Formula; Symmetry; Case; Method; Result
Lu6MoO12; R-3; neutral molybdenum vacancy, Mo-rich; ML-r2SCAN meta-GGA; defect formation energy 14.72 eV
Ga2LaRu2Y; Fm-3m; -; ML-r2SCAN meta-GGA; bulk modulus B0 104 GPa